Crystal, Theory, Remark, Separation energy per unit area [J m-2]
bilayer TaNi2S2, ML-r2SCAN+rVV10, this method failed a lab check, 0.379
bilayer (BrO)₂SeO₄, ML-r2SCAN+rVV10, this method failed a lab check, 0.256
bilayer Au2S, ML-r2SCAN+rVV10, this method failed a lab check, 0.357
bilayer Ti₂SHf₂, ML-r2SCAN+rVV10, this method failed a lab check, 0.422
bilayer Mg(OH)2, ML-r2SCAN+rVV10, this method failed a lab check, 0.553
bilayer ZnC₄H₂O₄(H₂O)₂, ML-r2SCAN+rVV10, this method failed a lab check, 0.621
bilayer Zr₃WSe₈, ML-r2SCAN+rVV10, this method failed a lab check, 0.311
bilayer TaO₂Br₂, ML-r2SCAN+rVV10, this method failed a lab check, 0.240
bilayer NiC₂N₂Se₂, ML-r2SCAN+rVV10, this method failed a lab check, 0.231
bilayer Al₂Ge₂O₅(OH)₄ (space group 1), ML-r2SCAN+rVV10, this method failed a lab check, 0.402
bilayer WAg2Se4, ML-r2SCAN+rVV10, this method failed a lab check, 0.280
bilayer BiCl₂, ML-r2SCAN+rVV10, this method failed a lab check, 0.200
bilayer NiIO₃, ML-r2SCAN+rVV10, this method failed a lab check, 0.576
bilayer AlSiSe₃, ML-r2SCAN+rVV10, this method failed a lab check, 0.246
bilayer ZrTe₃, ML-r2SCAN+rVV10, this method failed a lab check, 0.376
bilayer NbMnTe3, ML-r2SCAN+rVV10, this method failed a lab check, 0.341
bilayer Ta₂ZrS₆, ML-r2SCAN+rVV10, this method failed a lab check, 0.329
bilayer Nb3TeCl7, ML-r2SCAN+rVV10, this method failed a lab check, 0.235
bilayer Ni(OH)₂, ML-r2SCAN+rVV10, this method failed a lab check, 0.643
bilayer CrAs₂S₇, ML-r2SCAN+rVV10, this method failed a lab check, 0.240
bilayer HfCu₂Se₄, ML-r2SCAN+rVV10, this method failed a lab check, 0.353
bilayer ScAgP₂Se₆, ML-r2SCAN+rVV10, this method failed a lab check, 0.253
bilayer CoC₂N₂Se₂, ML-r2SCAN+rVV10, this method failed a lab check, 0.225
bilayer PdSeO₃, ML-r2SCAN+rVV10, this method failed a lab check, 0.408
bilayer Zr₂Se₆Cl, ML-r2SCAN+rVV10, this method failed a lab check, 0.315
bilayer HfTiSe₄, ML-r2SCAN+rVV10, this method failed a lab check, 0.306
bilayer BiSe₂I₂, ML-r2SCAN+rVV10, this method failed a lab check, 0.223
bilayer MgAsTe3, ML-r2SCAN+rVV10, this method failed a lab check, 0.279
bilayer ZrTiS₄, ML-r2SCAN+rVV10, this method failed a lab check, 0.296
bilayer Ta₂AgS₄, ML-r2SCAN+rVV10, this method failed a lab check, 0.404
bilayer Ta2PdTe6, ML-r2SCAN+rVV10, this method failed a lab check, 0.352
bilayer Ta₂NiS₆, ML-r2SCAN+rVV10, this method failed a lab check, 0.328